Estimated by a model fitted to DFT

fluorite CaF2, complex of an Al atom occupying a Ca lattice site and an interstitial N atom (Al(Ca)–N(i)) / estimated HSE06 (remark: shallow levels aren't counted) / (2+/+) defect level above the top of the valence band: 3.26 eV
m-ZrO2, complex of a Ga atom occupying a Zr lattice site and an interstitial Cl atom (Ga(Zr)–Cl(i)) / estimated HSE06 (remark: shallow levels aren't counted) / (2+/+) defect level above the top of the valence band: 0.68 eV
beta-Si3N4, complex of a Sb atom occupying a Si lattice site and an interstitial O atom (Sb(Si)–O(i)) / estimated HSE06 (remark: shallow levels aren't counted) / (+/−) defect level above the top of the valence band: 1.48 eV
2H-WSe2, complex of a B atom occupying a W lattice site and a Nb atom occupying a W lattice site (BW–NbW) / ML-predicted HSE06 (remark: shallow levels aren't counted) / (2−/3−) defect level above the top of the valence band: 1.15 eV
α-Al2O3 (R-3c), Cl on O's site next to interstitial Mn / ML-estimated HSE06 (remark: shallow levels aren't counted) / (+/0) defect level above the top of the valence band: 6.48 eV
alpha-quartz GeO2 (P3_121, No. 152), complex of an In atom occupying a Ge lattice site and an interstitial Be atom (In(Ge)–Be(i)) / surrogate HSE06 (remark: shallow levels aren't counted) / (+/−) defect level above the top of the valence band: 5.14 eV
hexagonal La2O3 (P-3m1, No. 164), complex of a Li atom occupying a La lattice site and an O self-interstitial (Li(La)–O(i)) / estimated HSE06 (remark: shallow levels aren't counted) / (2−/4−) defect level above the top of the valence band: 2.51 eV
BN (F-43m), Li on B's site next to Ti on B's site / ML-HSE06 (remark: shallow levels aren't counted) / (0/−) defect level above the top of the valence band: 1.18 eV
zinc-blende InP (F-43m, No. 216), complex of a C atom occupying a P lattice site and a Ga atom occupying a P lattice site (CP–GaP) / surrogate HSE06 (remark: shallow levels aren't counted) / (−/2−) defect level above the top of the valence band: 1.16 eV
wurtzite GaN (P6_3mc, No. 186), complex of an O atom occupying a N lattice site and an interstitial Cu atom (O(N)–Cu(i)) / ML-predicted HSE06 (remark: shallow levels aren't counted) / (2+/0) defect level above the top of the valence band: 2.37 eV
cubic CdTe, complex of a B atom occupying a Cd lattice site and a F atom occupying a Te lattice site (BCd–FTe) / ML-HSE06 (remark: shallow levels aren't counted) / (2+/0) defect level above the top of the valence band: 1.11 eV
InGaZnO4 (P2/m), Be on Ga's site next to Ca on Ga's site, an ordered alloy / ML-HSE06 (remark: shallow levels aren't counted) / (+/0) defect level above the top of the valence band: 0.36 eV
anatase (TiO2), complex of a Na atom occupying a Ti lattice site and an O self-interstitial (Na(Ti)–O(i)) / estimated HSE06 (remark: shallow levels aren't counted) / (0/−) defect level above the top of the valence band: 1.34 eV
hafnium zirconium oxide HfZrO4 (Pc, No. 7), complex of a Sr atom occupying a Hf lattice site and a Hf self-interstitial (Sr(Hf)–Hf(i)), ordered mixed crystal / estimated HSE06 (remark: shallow levels aren't counted) / (2−/3−) defect level above the top of the valence band: 5.27 eV
zinc-blende SiGe, complex of a B atom occupying a Si lattice site and a Se atom occupying a Si lattice site (BSi–SeSi), ordered mixed crystal / estimated HSE06 (remark: shallow levels aren't counted) / (+/0) defect level above the top of the valence band: 0.7 eV
cubic BAs, complex of a S atom occupying an As lattice site and an interstitial Ni atom (S(As)–Ni(i)) / surrogate HSE06 (remark: shallow levels aren't counted) / (+/−) defect level above the top of the valence band: 1.61 eV
cubic In2O3, complex of a B atom occupying an In lattice site and an interstitial Li atom (B(In)–Li(i)) / ML-HSE06 (remark: shallow levels aren't counted) / (2+/+) defect level above the top of the valence band: 0.39 eV
beta-Ga2O3 (C2/m, No. 12), complex of a Cd atom occupying a Ga lattice site and a Mn atom occupying a Ga lattice site (CdGa–MnGa) / ML-estimated HSE06 (remark: shallow levels aren't counted) / (0/−) defect level above the top of the valence band: 2.12 eV
GaSb-I, complex of a Ge atom occupying a Ga lattice site and a Re atom occupying a Ga lattice site (GeGa–ReGa) / ML-HSE06 (remark: shallow levels aren't counted) / (2+/+) defect level above the top of the valence band: 0.08 eV
4H-SiC (P63mc), B on Si's site next to F on C's site / ML-estimated HSE06 (remark: shallow levels aren't counted) / (2+/+) defect level above the top of the valence band: 1.81 eV
cubic diamond (C), complex of an interstitial Be atom and an interstitial Mn atom (Be(i)–Mn(i)) / ML-predicted HSE06 (remark: shallow levels aren't counted) / (3+/2+) defect level above the top of the valence band: 0.48 eV
monoclinic HfO2 (P21/c), Y on Hf's site next to interstitial Hf / ML-estimated HSE06 (remark: shallow levels aren't counted) / (0/−) defect level above the top of the valence band: 5.04 eV
cubic Y2O3 (Ia-3), Al on Y's site next to Nb on Y's site / surrogate HSE06 (remark: shallow levels aren't counted) / (+/0) defect level above the top of the valence band: 4.19 eV
rutile SnO2 (P42/mnm), Al on Sn's site next to interstitial Na / ML-predicted HSE06 (remark: shallow levels aren't counted) / (+/0) defect level above the top of the valence band: 0.37 eV
diamond cubic Si, complex of an interstitial Ni atom and an interstitial vanadium atom / ML-predicted HSE06 (remark: shallow levels aren't counted) / (+/0) defect level above the top of the valence band: 0.89 eV